Compound  Symmetry  Case  Functional  Remark  Result
WVFeO7  P-1, #2  (100)-oriented surface, from the bulk band edges  ML-r2SCAN+U  -  ionization energy 8.29 eV
Sb2Se2S  C2/m, #12  (100)-oriented surface, from the bulk band edges  ML-r2SCAN+rVV10  -  ionization energy 5.21 eV
a-Ga15Ge30Se55 (at.%)  -  -  an ML model of a learned potential  -  density 4.66 g/cm³
a-Si0.77Ti0.23O0.8N0.8  -  -  ML-DFT (r2SCAN)  a learned potential made the glass  static dielectric constant 9.4
Cd12Zn19Mg7GeS39  P-1, #2  -  ML-DFT (r2SCAN)  -  predicted band gap 1.43 eV
Ce3Hf4Te  P-6m2, #187  -  ML-DFT (r2SCAN)  -  bulk modulus 68 GPa
amorphous Al52La42Si6 oxide  -  -  ML-DFT (r2SCAN)  a learned potential made the glass  static dielectric constant 15.2
AcBaO2Br  I4mm, #107  -  ML-r2SCAN+rVV10  -  hole mass 2.17 m_e